Surrogate-model predictions

* 4H SiC(0001)A covered by cubic PrMg2(111): estimated r2SCAN+rVV10 (remark: this method failed a lab check: work of separation) interfacial work of separation 4.2 J m-2
* cubic TlBr(110) covered by rhombohedral InSe(0001): estimated r2SCAN+rVV10 interfacial work of separation 0.3 J m-2
* Au(001) on Si2N2O(010) (sinoite structure): estimated r2SCAN+rVV10 (remark: this method failed its lab check) interfacial work of separation 1.3 J m-2
* cubic V(110) covered by cubic Fe4N(111): estimated r2SCAN+rVV10 interfacial work of separation 5.6 J m-2